Properties predicted by machine learning for possibly hypothetical materials (not calculations):

1. tetragonal K2NbSbN4 (I-4, #82): ML-r2SCAN cohesive energy (E_coh) 4.24 eV/atom
2. Sc6Sb2S (P21/c): ML-r2SCAN imaginary part of the interband dielectric function at 2 eV 12.0
3. Sb2Te(0001) [P-3m1]/LaSF(001) [P4/nmm] stack, fit 2: ML-r2SCAN+rVV10 interface dipole (ID) -0.32 eV
4. orthorhombic LaZnCu4 (Pmn2_1, #31): ML-r2SCAN spectral reflectance R(λ) at 550 nm 58.9 %
5. Pd6InBa (P4/mmm): ML-r2SCAN Fermi-level density of states 0.68 per eV per atom
6. Mg3Zr3Ti10As12N2 (C2/m): ML-r2SCAN B/G 1.62
7. tetragonal Ti3Pd4Sb4 (I-42m, #121): ML-r2SCAN shifted to the HSE06 gap RI (long-wavelength limit) 4.38
8. K3BiSb2O6 (P-3m1): ML-r2SCAN ΔHf (incl. SOC) -1.59 eV/atom
9. orthorhombic GaAlS3 (Cmc2_1, #36): ML-r2SCAN+rVV10 phonon contribution to the Helmholtz free energy (T = 50 K) 46.8 meV per atom
10. tetragonal Sc2WGe2 (P4/mbm, #127): ML-r2SCAN elastic tensor component C44 104.4 GPa
11. tetragonal Ca2FeO3I (P4/nmm, #129): ML-r2SCAN+U estimated direct-gap volume deformation potential aV -1.33 eV
12. tetragonal Ag2HfP2O6 (P-4, #81): ML-r2SCAN shifted to the HSE06 gap Abbe number (νd) 18.5